# Machine-learning estimates

According to ML-r2SCAN meta-GGA, orthorhombic PtGe2 (Pnnm) has a ρ(300 K) of 27.0 μΩ-cm.

At the ML-r2SCAN meta-GGA level, amorphous Sc47Si38La15 oxide (remark: a learned potential made the glass) shows a formation energy per atom (ΔEf) of -3.41 eV atom⁻¹.

At the ML-r2SCAN+rVV10 level, melt-quenched amorphous 85SiO2–15ZrO2 (mol%) (remark: a learned potential made the glass) shows a formation energy per atom (E_form) of -3.05 eV atom⁻¹.

At the ML-HSE06 hybrid DFT level, Rh on Ag's site in AgRhO2 (R-3m) (remark: further charges may be stable) shows a (1+/0) CTL above the VBM of 0.35 eV.